{"formula": "Ag3Cu3P2S8", "sg": "P1", "case": "F on S's site, in the growth that favours it most", "xc": "ML-r2SCAN with HSE06 band edges", "remark": "further charges may be stable", "charge-state -1 formation energy (E_F at the VB maximum) [eV]": 2.64}